Surrogate-model predictions

## rhombohedral TlBiS$_2$(0001)/cubic PbS(111) junction
ML-r2SCAN+rVV10 results
work of separation: 0.8 J/m²

## hexagonal Ru(0001)/cubic GaP(110) junction
ML-r2SCAN+rVV10 results
remark: this method failed a lab check: work of separation
work of separation: 3 J/m²

## Fd-3m Si(110) on C2/m SrBi2O4(100)
ML-r2SCAN+rVV10 results
work of separation: 0.4 J/m²

## α-Ta(110)/half-Heusler LiZnN(110) junction
ML-r2SCAN+rVV10 results
remark: this method failed a lab check: work of separation
work of separation: 3.5 J/m²

## P21/c LaVO4(001) on I41/a CaWO4(112)
ML-r2SCAN+rVV10 results
work of separation: 1.1 J/m²

## cubic ZrRu(110)/D8m V$_5$Si$_3$(110) junction
ML-r2SCAN+rVV10 results
work of separation: 4.4 J/m²

## bcc V(111)/rhombohedral Pt$_2$Te$_3$(0001) junction
ML-r2SCAN+rVV10 results
work of separation: 2.9 J/m²

## CrB-type NiB(111)/cubic LaZn(110) junction
ML-r2SCAN+rVV10 results
work of separation: 3 J/m²

## cubic PdCu$_3$(111)/C49 ZrSi$_2$(010) junction
ML-r2SCAN+rVV10 results
work of separation: 3.6 J/m²

## cubic LaSn$_3$(110)/tetragonal PbClF(001) junction
ML-r2SCAN+rVV10 results
remark: this method failed a lab check: work of separation
work of separation: 0.6 J/m²

## cubic PbSe(110)/orthorhombic InOF(101) junction
ML-r2SCAN+rVV10 results
work of separation: 0.7 J/m²

## orthorhombic YGe$_3$(010)/tetragonal Ca$_4$As$_2$O(001) junction
ML-r2SCAN+rVV10 results
remark: this method failed a lab check: work of separation
work of separation: 0.9 J/m²